Approximate values from a learned model for materials that may not exist (not simulated directly)

Crystal & Symmetry & System & Method & Result \\
\hline
Mg9Fe2As2P8 & Pmn21 & - & ML-HSE06 hybrid DFT & electronic polarisability 61 Å³ per formula unit \\
monoclinic Ti$_{3}$Mn$_{2}$O$_{8}$ & C2/m, No. 12 & temperature: 300 K & ML-r2SCAN+U & coherences' conductivity κ$_{C}$ as a percentage of total lattice thermal conductivity 17 \\